According to ML-r2SCAN, the β-Ga2O3(-201)–YC2 interface has a specific interface energy γi of -2.93 J m⁻².